{"formula": "β-Al1.25Ga0.75O3/β-Al1.5Ga0.5O3 interface on a (−201) β-Al0.75Ga1.25O3 substrate", "xc": "an ML model of a dielectric-dependent hybrid+SOC", "remark": "this method failed a lab check", "band offset CBM(β-Al1.5Ga0.5O3) − CBM(β-Al1.25Ga0.75O3) [eV]": 0.18}
{"formula": "rock-salt KI(100)/orthorhombic CsCuO(100) junction", "xc": "ML-r2SCAN+rVV10", "remark": "this method failed a lab check", "interface separation energy [J/m²]": 0.33}
{"formula": "NbO/ZnS(001) Schottky junction", "xc": "ML-r²SCAN", "interfacial energy per unit area (γ_int) [J/m²]": -1.00}
{"formula": "amorphous Hf-Al-O-N (cation ratio Hf:Al = 76:24, N/(N+O) = 0.08)", "xc": "ML-r²SCAN", "remark": "a learned potential made the glass", "dielectric constant κ (static)": 17.7}
{"formula": "monolayer WSe2 on a Sb(0001) electrode", "xc": "ML-r2SCAN+rVV10 with HSE06 band edges", "remark": "this method failed a lab check", "n-type SBH [eV]": 0.60}
{"formula": "Ni4Al5S", "sg": "I4/mmm", "case": "neutral aluminum-site vacancy, Al-rich", "xc": "ML-r²SCAN", "defect formation enthalpy ΔH_f [eV]": 2.19}
{"formula": "K2Sr7Te8", "sg": "P-3m1", "xc": "ML-r²SCAN", "effective mass of electrons [m₀]": 0.43}
{"formula": "Cu2Al2Te3S", "sg": "C2", "case": "tellurium diffusion via vacancies, ion charge: 2, path: the easiest", "xc": "ML-r2SCAN on a learned potential's paths", "migration energy [eV]": 1.22}
{"formula": "C8H9N3O", "sg": "P-1", "xc": "ML-r2SCAN, quasi-harmonic to first order", "direction-averaged linear expansion coefficient α_L(300 K) computed with the r2SCAN functional [10⁻⁶/K]": 21.9}
{"formula": "C6H7BiSe2", "sg": "P-1", "xc": "ML-r2SCAN+rVV10", "effective mass of electrons [m₀]": 1.33}
{"formula": "Tl2PuTe3", "sg": "C2/m", "xc": "ML-r²SCAN", "enthalpy of formation [eV atom⁻¹]": -0.79}
{"formula": "IrGa", "sg": "Pm-3m", "case": "(100) surface", "xc": "ML-r²SCAN", "work function [eV]": 4.45}
{"formula": "RbTl2BSe3", "sg": "P21/m", "case": "at 300 K", "xc": "ML-r2SCAN+rVV10", "isotopically pure lattice thermal conductivity [W/(m K)]": 0.319}
{"formula": "Al3ZrN4", "sg": "Pm-3m", "case": "nitrogen diffusion via vacancies, path: the easiest", "xc": "ML-r2SCAN on a learned potential's paths", "migration energy [eV]": 2.71}
{"formula": "ScGa3O6 (10-10) surface", "sg": "R3", "case": "from the bulk band edges", "xc": "ML-r²SCAN", "valence band maximum below the vacuum level [eV]": 7.11}
{"formula": "amorphous Sr–Sb–Te–Se (34 at.% Sr, 22 at.% Sb, 35 at.% Te and 9 at.% Se)", "xc": "ML-r²SCAN", "remark": "a learned potential made the glass", "dielectric constant κ (static)": 23.4}